# Neural-network predictions for real and hypothetical materials (not first-principles results)

At the ML-r2SCAN+rVV10 level, K2MoS4 in Pnma (at 300 K) shows a tunnelling percent of conductivity of 37.3. At the ML-r2SCAN+rVV10 level, RaI2 in P-62m (at 300 K) shows a tunnelling percent of conductivity of 27.2.